Surrogate-model predictions

Q: What does ML-estimated r²SCAN+rVV10 give for cubic TaC (100)/rhombohedral SmSI (0001) (remark: this method failed a lab check: work of separation)?
A: The interfacial work of separation is 0.43 J m⁻².

Q: What does ML-estimated r²SCAN+rVV10 give for ZrC (001) covered by Hf (0001) (remark: this method has passed no lab check, and failed one on pairs that react)?
A: The interfacial work of separation is 3.16 J m⁻².

Q: What does ML-estimated r²SCAN+rVV10 give for orthorhombic PdGe (011)/orthorhombic PtSi (011)?
A: The interfacial work of separation is 2.73 J m⁻².

Q: What does ML-estimated r²SCAN+rVV10 give for orthorhombic CaAg (111)/cubic SrMg (110)?
A: The interfacial work of separation is 1.1 J m⁻².